Formula & Symmetry & Method & Result \\
\hline
Pd12P5 & P-1 & ML-DFT-r2SCAN & ħω of the lowest plasmon 18.2 eV \\
Ca2La2Ir & P4/mmm & ML-DFT-r2SCAN & interband ε$_2$ at 1 eV 30.1 \\
CrMgSrP$_2$O$_8$ & Cm, monoclinic & ML-r²SCAN and HSE06 & electronic polarisability 14.0 Å³ per formula unit \\
Ga$_5$Ir$_6$Nb & Cmmm, orthorhombic & ML-DFT-r2SCAN & cohesive energy per atom with spin-orbit coupling (SOC) 5.35 eV atom⁻¹ \\
PbCa$_2$Cl$_6$ & P-31m, trigonal & ML-r²SCAN+rVV10 & m$_e$* (∥ ab) 1.36 mₑ \\
Ru$_3$Ti & P-6m2, hexagonal & ML-DFT-r2SCAN & ρ 10.3 g/cm3 \\
C$_5$H$_4$TbO$_3$PSn & P2$_1$/c, monoclinic & ML-r²SCAN+rVV10 & E(VB) − E(VB−1) 0.000 eV \\
Eu$_2$Al$_4$PdCa$_2$ & I4/mmm, tetragonal & ML-DFT-r2SCAN & interband ε$_2$ at 1.25 eV 25.2 \\